Machine-learning estimates, not calculations

Crystal, Space group, Case, Functional, Remark, Result
β-Ga2O3, C2/m, nearest-neighbour configuration of the Co_i defect and the Sb-on-Ga substitution, surrogate HSE06, shallow levels aren't counted, transition level above valence band (+3/+1) 2.86 eV
4H-SiC, -, Si_C-V_C complex, estimated HSE06, shallow levels aren't counted, transition level above valence band (0/-1) 2.55 eV